ML-r²SCAN+rVV10 with HSE06 band edges gives Os (0001) [P6₃/mmc]/Ag₃AsS₃ (112̄0) [R3c] (remark: this method failed a lab check) a p-type Schottky barrier height of 0.63 eV.
ML-r²SCAN+rVV10 with HSE06 band edges predicts that ZrW₂ (110) [Fd3̄m]/Ba₅Sb₄ (100) [Cmce] (remark: this method failed a lab check) has a p-type Schottky barrier height of 0.48 eV.
ML-r²SCAN+rVV10 with HSE06 band edges predicts that Cmcm TiSi2(010) on R-3c NdAlO3(0001), fit 4 (remark: this method failed a lab check; 4f levels left out) has a p-type Schottky barrier height of 4.33 eV.
ML-r²SCAN+rVV10 with HSE06 band edges predicts that P-6m2 MoP(0001) on Fm-3m HfO2(110) (remark: this method failed a lab check) has a p-type Schottky barrier height of 3.92 eV.